Within ML-r2SCAN and r2SCAN+rVV10, C18H12N6O4Zn [No. 5] is found to have an ε∞ of 2.90.
Within ML-r²SCAN, K2Th2O5 [Pnna] is found to have a r2SCAN electronic dielectric constant of 3.52.
Within ML-HSE, In3Ga2Ag3S6O3 [No. 2] is found to have an ε∞ of 5.43.
Within ML-r²SCAN, Rb5K4Pt2C4I5 [No. 12] is found to have a r2SCAN electronic dielectric constant of 3.81.
K2CdZrSe3S [Cm] was studied in ML-r²SCAN, where its r2SCAN electronic dielectric constant equals 6.07.
Within ML-r2SCAN and r2SCAN+rVV10, Rb2AgAs [Cmcm] is found to have an ε∞ of 6.05.
Within ML-HSE, melilite-type Sr2MnGe2O7 is found to have an ε∞ of 2.92.
Within ML-r2SCAN+U and HSE06, NiCo3F8 [No. 1] is found to have an ε∞ of 2.36.
NaBr [Fm-3m] was studied in ML-r2SCAN and r2SCAN+rVV10, where its ε∞ equals 2.73.
Within ML-HSE06, on the structure from r2SCAN+U, dittmarite-type KMnPO4·H2O is found to have an ε∞ of 2.53.
Mn7Sb10O18Br8 [No. 155] was studied in ML-HSE, where its ε∞ equals 4.08.
Within ML-r2SCAN and r2SCAN+rVV10, CsPbCl3 [No. 14] is found to have an ε∞ of 3.44.
SrVF7 [No. 11] was studied in ML-HSE, where its ε∞ equals 2.60.
Within ML-HSE, BaZn3O4 [No. 31] is found to have an ε∞ of 3.72.
Within ML-r²SCAN, Cd3MoN4 [No. 121] is found to have a r2SCAN electronic dielectric constant of 7.63.
Na3PaCl7 [No. 8] was studied in ML-r²SCAN, where its r2SCAN electronic dielectric constant equals 2.76.